ML estimates (not simulated directly).

crystal, theory, remark, interfacial work of separation [J/m²]
Y3Ge4(001) (Cmcm)/SrHg(100) (Pm-3m) stack, ML-r2SCAN+rVV10, this method failed a lab check, 1.67
R-3m CdCN2(01-12) on I41/a AgTcO4(001), ML-r2SCAN+rVV10, this method failed a lab check, 0.59
P-3m1 CaMg2Sb2(0001) on R-3m PtTe(0001), ML-r2SCAN+rVV10, this method failed a lab check, 0.58
ZrSi2(010) (Cmcm)/La2O3(110) (Ia-3) stack, ML-r2SCAN+rVV10, this method failed a lab check, 1.58